Machine-learned estimates follow: all values approximate what the named method would give, and none is a calculation or measurement. Some random noise has been added.

Going by surrogate r2SCAN, the impurity-modified work of separation for Ru(0001) on tugarinovite-type MoO2(010) with 1/2 ML of Cl between them (remark: not checked against measurements) should be 0.1 J/m2.
In the surrogate HSE06 description of the Pd_W substitutional defect and an interstitial Cu atom on neighbouring sites in WSe2 (P63/mmc) (remark: all defects neutral), the pairwise binding energy is about 1.7 eV.
Method: surrogate HSE06; property: pair binding strength (energy by which the neutral pair lies below its separate neutral constituents); structure: Fe at a site normally held by Si in the first coordination shell of one vanadium atom in place of a host Ge atom in SiGe, ordered as zinc blende (the real alloy is random); value: 2.8 eV.
As for S at an interstitial site at the TiGe2/Si(111) interface (remark: an idealized interface), the segregation energy per atom (most stable interface position minus a position inside the semiconductor) with surrogate r2SCAN comes out at -2.80 eV.
Going by surrogate HSE06, the pair binding energy for a pair of adjacent defects in monolayer MoTe2 comprising a single Co atom replacing Te and a single C adatom (remark: all defects neutral) should be about 1.9 eV.
The surrogate HSE06 functional places the neutral-pair binding energy for the first-neighbour pair formed by the Bi-on-Si substitution and the Pt_i defect in silicon at 0.3 eV.
For reference, the surrogate HSE06 defect-defect binding energy for O at an interstitial site as a nearest neighbour of Se on a host lattice site in germanium (remark: all defects neutral) is 0.4 eV.
According to surrogate HSE06, the association energy (energy released on pairing, with all species neutral) for the 1NN complex of the Sb_Hf substitutional defect with the Sn-on-Hf substitution in hafnon, HfSiO4 equals 1.1 eV.
The value we adopt for the surrogate r2SCAN separation energy per unit area (after relaxation, impurity kept on the side that minimizes the energy) of an overlayer of Cr(110) on rock salt-type MgO(110) with 13.4 atoms of B per square nanometre at the buried interface (remark: not checked against measurements) is about 2.1 J/m².
Surrogate HSE06 | Sr at a site normally held by Al and interstitial Ti side by side in α-Al2O3 (remark: all defects neutral) | pairwise binding energy | 7.29 eV
Surrogate HSE06 neutral-pair binding energy (positive when the pair is more stable than its separate neutral parts) for SiGe (F-43m) containing an extra Pd atom between lattice sites and one Pd atom in an interstitial position as nearest neighbours: 1.00 eV.
The surrogate r2SCAN data give the minimum segregation energy (interface minus semiconductor interior, at the most favourable site) for an interface between Tl and Si(001) containing the Ru interstitial (remark: an idealized interface) as about -0.9 eV.
For In(101) on RhSi(110) (FeSi structure) with 6.5e14 atoms/cm² of Cl where the two meet (remark: this method has passed no lab check, and failed one on pairs that react), we find the surrogate r2SCAN+rVV10 relaxed adhesion energy (work per area to split the interface, minimized over which surface keeps the impurity) to be 0.8 J/m2.
This section concerns a layer of Au(111) on a substrate of MoN-ended MoN(11-20) (δ-MoN structure) with H at 5.4 atoms per nm² sandwiched between them (remark: this method has passed no lab check, and failed one on pairs that react), whose relaxed work of adhesion in surrogate r2SCAN+rVV10 is about 1.7 J/m².
[surrogate r2SCAN] The energy of segregation (dopant at the optimal interface site minus dopant in the semiconductor) for the Au_i defect at the interface that Ge(110) forms with ZrZn (relaxed from COD 1540230) (remark: an idealized interface) is about -2.5 eV.
